Estimated by a model fitted to DFT

Compound; Space group; System; Theory; Migration barrier [eV]
HfSiO4; I41/amd; As_i diffusion, zircon-type, +5 charge state; estimated DFT (r2SCAN); 1.47
BAs; F-43m; Re migration by the vacancy mechanism, zinc-blende, on B's site, paired with a vacancy of B, charge +1; surrogate DFT (r2SCAN); 3.78
ZrN; Fm-3m; vacancy-assisted diffusion of substitutional Re on N sites, rock-salt; ML-estimated DFT (r2SCAN); 3.8
Al2O3; C2/m; S_i diffusion, θ-phase, +2 charge state; ML-predicted DFT (r2SCAN); 0.78